| Crystal | Symmetry | Theory | Absorptive part of the interband relative permittivity at 1.25 eV |
|---|---|---|---|
| CuMg$_{14}$Ni | Amm2, #38 | ML-DFT (r2SCAN) | 50 |
| CaMn$_{6}$Sb$_{4}$ | P-6m2, #187 | ML-DFT (r2SCAN) | 20 |
| Y4Pd3Mg | P-62c | ML-DFT (r2SCAN) | 26 |
| CaRuSr | C2/m, #12 | ML-DFT (r2SCAN) | 16 |